Neural-network predictions:

[ML-HSE06+SOC] interface of MgSSe (Se fraction 0.5625) with AlGaSb (Al fraction 0.6875) on ZnSe0.5Te0.5(110) (remark: this method failed a lab check): electron barrier from the first layer into the second = 0.01 eV
[ML-HSE06+SOC] interface of GaAsP (P fraction 0.4375) with In0.625Al0.375As0.875P0.125 on In0.5Al0.5As0.625P0.375(110) (remark: this method failed a lab check): electron barrier from the first layer into the second = 0.15 eV
[ML-HSE06+SOC] interface of indium arsenide with In0.3125Al0.6875As0.75P0.25 on InAs(001) (remark: this method failed a lab check): electron barrier from the first layer into the second = 0.91 eV
[ML-HSE06+SOC] interface of Al0.6875Ga0.3125As0.125P0.875 with GaAsP (P fraction 0.25) on GaAs(110) (remark: this method failed a lab check): electron barrier from the first layer into the second = 0.09 eV
[ML-HSE06+SOC] interface of Al0.125Ga0.875As0.8125Sb0.1875 with Cd0.25Mg0.75S0.625Se0.375 on Zn0.5Cd0.5Se(001) (remark: this method failed a lab check): electron barrier from the first layer into the second = 0.28 eV
[ML-HSE06+SOC] interface of indium phosphide with InAlAs (In fraction 0.75) on InAs0.3125P0.6875(110) (remark: this method failed a lab check): electron barrier from the first layer into the second = -0.03 eV
[ML-HSE06+SOC] interface of AlGaSb (Al fraction 0.875) with AlGaSb (Al fraction 0.5625) on InP0.8125Sb0.1875(001) (remark: this method failed a lab check): electron barrier from the first layer into the second = 0.02 eV
[ML-HSE06+SOC] interface of In0.75Ga0.25As0.6875P0.3125 with gallium arsenide on InP(001) (remark: this method failed a lab check): electron barrier from the first layer into the second = 0.18 eV
[ML-HSE06+SOC] interface of InGaAs (In fraction 0.6875) with In0.5Al0.1875Ga0.3125As on InP(001) (remark: this method failed a lab check): electron barrier from the first layer into the second = 0.29 eV
[ML-HSE06+SOC] GaN/Mg0.1875Cd0.0625Zn0.75O on GaN(0001) (remark: this method failed a lab check): electron barrier from the first layer into the second = -0.31 eV
[ML-HSE06+SOC] interface of Zn0.1875Cd0.8125S0.625Se0.375 with Al0.75Ga0.25As0.75P0.25 on In0.1875Ga0.8125As(110) (remark: this method failed a lab check): electron barrier from the first layer into the second = 0.81 eV
[ML-HSE06+SOC] interface of gallium arsenide with Al0.375Ga0.625As0.75Sb0.25 on GaAs(001) (remark: this method failed a lab check): electron barrier from the first layer into the second = 0.32 eV
[ML-HSE06+SOC] interface of aluminum antimonide with cadmium selenide on AlAs(001) (remark: this method failed a lab check): electron barrier from the first layer into the second = -0.73 eV
[ML-HSE06+SOC] Zn0.25Mg0.75S0.5625Se0.4375/Al0.8125In0.1875Sb on GaAs(001) (remark: this method failed a lab check): electron barrier from the first layer into the second = -0.21 eV
[ML-HSE06+SOC] interface of HgMgTe (Hg fraction 0.625) with Hg0.25Zn0.0625Cd0.6875Te on CdTe(001) (remark: this method failed a lab check): electron barrier from the first layer into the second = 0.11 eV
[ML-HSE06+SOC] interface of Al0.125Ga0.875As0.375Sb0.625 with In0.625Ga0.375As0.9375Sb0.0625 on ZnS0.4Te0.6(110) (remark: this method failed a lab check): electron barrier from the first layer into the second = -0.71 eV
[ML-HSE06+SOC] In0.0625Al0.9375Sb/In0.6875Ga0.3125As on Al0.3125Ga0.6875Sb(001) (remark: this method failed a lab check): electron barrier from the first layer into the second = -1.42 eV
[ML-HSE06+SOC] interface of SiGe (Ge fraction 0.53125) with Al0.8125Ga0.1875As0.125P0.875 on GaAs(110) (remark: this method failed a lab check): electron barrier from the first layer into the second = -0.02 eV
[ML-HSE06+SOC] interface of MgZnO (Mg fraction 0.1875) with AlGaN (Al fraction 0.625) on GaN(0001) (remark: this method failed a lab check): electron barrier from the first layer into the second = 0.87 eV
[ML-HSE06+SOC] interface of SiGe (Ge fraction 0.1875) with SiGe (Ge fraction 0.6875) on Si(001) (remark: this method failed a lab check): electron barrier from the first layer into the second = 0.19 eV
[ML-HSE06+SOC] interface of indium phosphide with indium phosphide on CdS0.5625Te0.4375(110) (remark: this method failed a lab check): electron barrier from the first layer into the second = 0.00 eV
[ML-HSE06+SOC] interface of InGaAs (In fraction 0.75) with InGaSb (In fraction 0.125) on GaAs(110) (remark: this method failed a lab check): electron barrier from the first layer into the second = 0.38 eV
[ML-HSE06+SOC] interface of InAlAs (In fraction 0.1875) with CdMgS (Cd fraction 0.25) on GaAs0.625Sb0.375(001) (remark: this method failed a lab check): electron barrier from the first layer into the second = -0.18 eV
[ML-HSE06+SOC] In0.8125Ga0.1875As/In0.6875Ga0.3125As0.5625P0.4375 on GaAs(001) (remark: this method failed a lab check): electron barrier from the first layer into the second = 0.27 eV
[ML-HSE06+SOC] interface of gallium phosphide with aluminum arsenide on GaAs(110) (remark: this method failed a lab check): electron barrier from the first layer into the second = -0.02 eV
[ML-HSE06+SOC] interface of gallium phosphide with GaAs0.0625P0.875Sb0.0625 on GaAs(001) (remark: this method failed a lab check): electron barrier from the first layer into the second = 0.08 eV
[ML-HSE06+SOC] interface of In0.875Ga0.125As0.8125P0.1875 with Al0.625Ga0.375As0.1875Sb0.8125 on InP0.875Sb0.125(001) (remark: this method failed a lab check): electron barrier from the first layer into the second = 1.16 eV
[ML-HSE06+SOC] interface of InGaAs (In fraction 0.8125) with In0.3125Al0.6875P0.4375Sb0.5625 on InP(001) (remark: this method failed a lab check): electron barrier from the first layer into the second = 1.03 eV
[ML-HSE06+SOC] In0.6875Ga0.3125As0.5P0.5/Al0.8125Ga0.1875As0.8125Sb0.1875 on GaAs(001) (remark: this method failed a lab check): electron barrier from the first layer into the second = 0.44 eV
[ML-HSE06+SOC] interface of HgMgTe (Hg fraction 0.625) with cadmium telluride on MgS(001) (remark: this method failed a lab check): electron barrier from the first layer into the second = 0.30 eV
[ML-HSE06+SOC] InAs0.25P0.75/In0.125Al0.4375Ga0.4375Sb on ZnSe0.375Te0.625(001) (remark: this method failed a lab check): electron barrier from the first layer into the second = 0.77 eV
[ML-HSE06+SOC] interface of In0.125Al0.6875Ga0.1875N with aluminum nitride on GaN(10−10) (remark: this method failed a lab check): electron barrier from the first layer into the second = 0.89 eV